Surrogate-model predictions for materials that may not exist (not simulated directly).

ML-r2SCAN+U run on triclinic Fe3O12Si4 (P1) finished: bulk modulus K = 59 GPa
ML-r2SCAN with HSE06 band edges run on rhombohedral Al4C3 (R-3m), Si substituting for Al, in the growth that favours it most (remark: further charges may be stable) finished: formation energy (EF = Eg/2) = -0.1 eV
ML-DFT-r2SCAN run on amorphous SiO2/HfO2 stack with an oxide layer whose cations are 50% silver and 50% gallium (remark: a learned potential made the glass; this method failed a lab check; the HfO2 is largely crystalline) finished: shift in threshold voltage = -0.62 V
ML-HSE06 with spin–orbit coupling run on Ga0.5625In0.4375As/In0.4375Ga0.5625As0.75Sb0.25 grown on InP(001) (remark: this method failed a lab check) finished: conduction band offset ΔEc (positive if lower in In0.4375Ga0.5625As) = 0.1 eV
ML-r2SCAN+rVV10 run on ThZr6Ni7Sn3PbBi3 (R3) finished: elastic shear modulus = 69 GPa
ML-DFT-HSE06 run on Sr5Mg3V3IO12F6 (P21/m) finished: high-frequency dielectric constant ε∞ = 3.2
an ML model of the study of a defect (r2SCAN, against HSE06's band edges, with one trapped carrier's self-interaction removed) run on n = 3 Ruddlesden–Popper O10Sr4Ti3, Sc substituting for Ti (remark: further charges may be stable) finished: defect formation energy at mid-gap under the most favorable growth conditions = 0.1 eV
ML-DFT-HSE06 run on Si2P4SeCl2O10 (P-1) finished: predicted electronic band gap = 4.8 eV
ML-DFT-HSE06 run on rhombohedral C3N6Y2 (R-3c), Zr substituting for Y (remark: further charges may be stable) finished: trap level Et − Ev (+/0) = 3.9 eV
ML-r2SCAN+rVV10 with HSE06 band edges run on hexagonal NiSb(10-10)/cubic C(111) contact (remark: this method failed a lab check) finished: n-SBH = 4.2 eV
ML-r2SCAN+rVV10 run on monolayer PtTe2 on RhTe2 finished: unrelaxed work of separation W_sep = 0.5 J m-2
ML-DFT-r2SCAN run on monoclinic BaP2Rh2 (Cm) finished: bulk modulus K = 100 GPa
ML-r2SCAN with HSE06 band edges run on Th3CuGeS7 (P63), Ge on Th's site (remark: further charges may be stable) finished: trap level Et − Ev (+/0) = 0.3 eV
ML-r2SCAN with HSE06's shift run on melt-quenched amorphous Hf0.42Si0.24Lu0.19Al0.15O1.83 (remark: a learned potential made the glass; this method failed a lab check) finished: predicted Tauc band gap = 5.8 eV
ML-DFT-HSE06 run on Cu2HgGeS4 (Pmn21), Li on Hg's site (remark: further charges may be stable) finished: trap level Et − Ev (0/−) = 0.1 eV
ML-r2SCAN+rVV10 run on KAg2Te2 (I4/mmm), (104) surface finished: surface energy = 0.4 J m-2
ML-r2SCAN with HSE06 band edges run on antifluorite Li2O, Ru substituting for Li, in the growth that favours it most (remark: further charges may be stable) finished: formation energy (EF = Eg/2) = 4.0 eV
ML-DFT-r2SCAN run on orthorhombic FeIn2Sc (Cmcm), neutral vacancy on the In sublattice, In-rich finished: E_f = 1.4 eV
ML-r2SCAN+U run on orthorhombic Cs5O4Zn (Pbca) finished: elastic shear modulus = 9 GPa
ML-DFT-r2SCAN run on orthorhombic AlGeNi4 (Pmc21) finished: elastic shear modulus = 71 GPa
ML-r2SCAN+rVV10 with HSE06 band edges run on I4/mcm Nb5Si3(110) on F-43m ScAuSn(110) (remark: this method failed a lab check) finished: n-SBH = 0.3 eV
ML-r2SCAN+rVV10 with HSE06 band edges run on Fm-3m Ca(100) on Pnnm InS(100), fit 3 (remark: this method failed a lab check) finished: n-SBH = 0.0 eV
ML-DFT-PBEsol run on triclinic MgRu30SiZn4 (P-1) finished: elastic shear modulus = 140 GPa
ML-r2SCAN+rVV10 run on melt-quenched amorphous Si0.44Sb0.27O0.29 (remark: a learned potential made the glass) finished: material density = 4.1 g/cm^3